Within ML-r2SCAN, tetragonal K2O9Ta5 (P4/mmm, No. 123) is found to have a permittivity at 633 nm (ε1) of 4.9.
Within ML-r2SCAN, Tl9Ga2Sn3Pd15 (C2/m) is found to have a permittivity at 633 nm (ε1) of -8.5.
Within ML-r2SCAN, tetragonal Ca3Ga2Mg (P4/mmm, No. 123) is found to have a permittivity at 633 nm (ε1) of -9.3.
Within ML-r2SCAN, orthorhombic Al7Ce3K3Sn7W4 (Cmmm, No. 65) is found to have a permittivity at 633 nm (ε1) of 7.6.
Within ML-r2SCAN, tetragonal In4Pd3Rh (P4/mmm, No. 123) is found to have a permittivity at 633 nm (ε1) of -2.9.
monoclinic Au3Eu14La3Ti8 (C2/m, No. 12) was studied in ML-r2SCAN, where its permittivity at 633 nm (ε1) equals -3.4.
orthorhombic CrSi2Zr (Amm2, No. 38) was studied in ML-r2SCAN, where its permittivity at 633 nm (ε1) equals 5.7.
Within ML-r2SCAN, trigonal Ca7Zn10 (P-31c, No. 163) is found to have a permittivity at 633 nm (ε1) of -11.7.
tetragonal Ca4Pd3Rh (P4/mmm, No. 123) was studied in ML-r2SCAN, where its permittivity at 633 nm (ε1) equals -10.7.
Sc10PdAl3 (P63/mmc) was studied in ML-r2SCAN, where its permittivity at 633 nm (ε1) equals -3.2.
Y3ScZn3NiPt3 (Cmmm) was studied in ML-r2SCAN, where its permittivity at 633 nm (ε1) equals -5.3.
Within ML-r2SCAN, Zr3Si (I4/mmm) is found to have a permittivity at 633 nm (ε1) of -1.4.
Within ML-r2SCAN, trigonal Ni12Os2Pt5Re16Ta (P3m1, No. 156) is found to have a permittivity at 633 nm (ε1) of -4.5.
Within ML-r2SCAN, tetragonal FeGa15Mo3Sn3 (P4/mmm, No. 123) is found to have a permittivity at 633 nm (ε1) of 7.4.
Within ML-r2SCAN, Mn2CuC (P63/mmc) is found to have a permittivity at 633 nm (ε1) of 0.0.
Within ML-r2SCAN, tetragonal AgIrRh2 (P4/mmm, No. 123) is found to have a permittivity at 633 nm (ε1) of -28.0.
Within ML-r2SCAN, Ti2Ag6Au (C2/m) is found to have a permittivity at 633 nm (ε1) of -0.7.
Within ML-r2SCAN, rhombohedral Fe6GeNi (R-3m, No. 166) is found to have a permittivity at 633 nm (ε1) of -4.1.
rhombohedral Ca8In3O2Sc (R-3, No. 148) was studied in ML-r2SCAN, where its permittivity at 633 nm (ε1) equals 0.1.
Within ML-r2SCAN, tetragonal GeIr2Pd (P4/mmm, No. 123) is found to have a permittivity at 633 nm (ε1) of 4.0.
RuPd2Au (R-3m) was studied in ML-r2SCAN, where its permittivity at 633 nm (ε1) equals -20.3.
Within ML-r2SCAN, Ho2Ir3Ge5 (Ibam) is found to have a permittivity at 633 nm (ε1) of 6.4.
orthorhombic Co2Cu5Sn2Tb2Zr3 (Pnma, No. 62) was studied in ML-r2SCAN, where its permittivity at 633 nm (ε1) equals 1.2.
Ca3Si7Zn2 (R-3m) was studied in ML-r2SCAN, where its permittivity at 633 nm (ε1) equals 8.1.